Values estimated by a neural network for real and hypothetical materials (not simulated directly)

With ML-r²SCAN, we obtain for Ba3Sc4Au4 (Immm) a LSPR quality factor −ε′/ε″ (λ = 633 nm) of 0.26.